Values estimated by a neural network for materials that may not exist

Crystal; Space group; Theory; Shear modulus μ [GPa]
Zr2Nb; P-3m1; ML-PBEsol; 23.0
Cs8TmAs2H3Se; Cmm2, no. 35; ML-r2SCAN; 6.6
BaRu2B2; I4/mmm, no. 139; ML-r2SCAN; 42.7
CsV2GaPb4Br16; Pmc2_1, no. 26; ML-r2SCAN+U; 7.4
Ca3UO6; R-3; ML-r2SCAN+rVV10; 43.6
YAsSe2O8; Cm, no. 8; ML-r2SCAN; 20.1
CdZn4Be3Se8; Cmm2, no. 35; ML-r2SCAN; 34.0
YInN2; P3m1, no. 156; ML-r2SCAN; 57
C7H5LaO7S; P-1, no. 2; ML-r2SCAN+rVV10; 16.1
Ca3PtMg3Si2; P-62m; ML-r2SCAN; 37.1
ZnAl6; Cmcm, no. 63; ML-r2SCAN; 34.3
Hf2Zr2MnFeRu2; P4/mmm, no. 123; ML-PBEsol; 90